Machine-learning estimates for materials that may not exist (not first-principles results)

| Formula | Space group | Functional | Estimated onset above band gap [eV] |
|---|---|---|---|
| monoclinic IrInH6 | #5 | ML-r²SCAN+rVV10 shifted to the HSE06 gap | 0.690 |
| trigonal Mg2Ga2Te2Se3 | #164 | ML-r²SCAN+rVV10 shifted to the HSE06 gap | 0.621 |
| trigonal Sn2GeI6 | #164 | ML-r²SCAN+rVV10 shifted to the HSE06 gap | 0.276 |
| Ag5In2F12 | C2/m | ML-r²SCAN shifted to the HSE06 gap | 0.040 |
| triclinic MgHgAs2O7 | #2 | ML-r²SCAN shifted to the HSE06 gap | 0.789 |
| monoclinic ISbO2F8 | #14 | ML-r²SCAN+rVV10 shifted to the HSE06 gap | 0.088 |
| monoclinic K4PbSi2O7 | #7 | ML-r²SCAN+U shifted to the HSE06 gap | 0.117 |
| Cs2Zn3Te4 | Pnma | ML-r²SCAN+rVV10 shifted to the HSE06 gap | 0.214 |
| monoclinic Tl2Ba4O6(CO3) | #8 | ML-r²SCAN shifted to the HSE06 gap | 0.585 |
| AgCo2O4 | Pmmn | ML-r²SCAN+U shifted to the HSE06 gap | 0.176 |
| triclinic C11H8I2 | #1 | ML-r²SCAN+rVV10 shifted to the HSE06 gap | 0.106 |
| tetragonal TiRu2O6 | #139 | ML-r²SCAN shifted to the HSE06 gap | 0.380 |